formula, space group, system, method, remark, result
rhombohedral Cs6Ti6Ni6W9O46, "R3, #146", -, ML-r²SCAN, -, formation energy -2.40 eV per atom
Li4CdO3, R-3m, -, ML-r²SCAN, -, hole mass 1.89 m_e
monoclinic Ba2YMg3Zn6Ni6, "Cm, #8", -, ML-r²SCAN, -, bulk modulus 60 GPa
monoclinic Rb3Na3Li2Mo4O12, "C2/m, #12", -, ML-r²SCAN, -, mean electron effective mass 6.3 electron masses
tetragonal Ba2ScO3Br, "P4/nmm, #129", -, ML-HSE06, -, electronic permittivity 3.76
monoclinic GeIrSe, "P2_1, #4", bromine incorporated on the selenium sublattice (Br(Se)), ML-r2SCAN with HSE06 band edges, further charges may be stable, transition level above valence band (+1/0) 0.79 eV
AlAs0.4375Sb0.5625/AlAs on Al0.9375Ga0.0625Sb(001), -, -, ML-HSE06 + SOC, this method failed a lab check, electron barrier from the first layer into the second -0.32 eV
Im-3m Ta(110) on Cmc21 CaMgF4(010), -, -, ML-r2SCAN+rVV10 with HSE06 band edges, this method failed a lab check, electron barrier 2.30 eV
crystalline Rh3Cd/a-Al2O3, -, -, ML-r²SCAN, a learned potential made the glass; this method failed a lab check, effective work function 4.87 eV
hexagonal Ga3AsP2, "P6_3mc, #186", -, ML-r²SCAN, -, predicted band gap 1.53 eV
InSe, P-6m2, N on Se's site, ML-HSE06, further charges may be stable, transition level above valence band (0/-1) 0.29 eV
cubic Sr2ZnUO6, "Fm-3m, #225", "migration of the oxygen vacancy, ion charge: -2, path: the easiest", ML-r2SCAN on a learned potential's paths, -, migration barrier 0.56 eV
monoclinic Sr3GeO, "P2_1/m, #11", "migration of the oxygen vacancy, ion charge: -2, path: the easiest", ML-r2SCAN on a learned potential's paths, -, migration barrier 2.23 eV
Sb(0001)/LaInO3(001) (orthorhombic perovskite structure) interface, -, -, ML-r2SCAN+rVV10, this method failed a lab check, work of separation 0.50 J/m²
(011)-oriented orthorhombic Rb2Te3 surface, "Pnma, #62", -, ML-r2SCAN+rVV10, -, ionization potential 3.84 eV
orthorhombic Th2CuAl, "Amm2, #38", -, ML-r²SCAN, -, shear modulus 24.4 GPa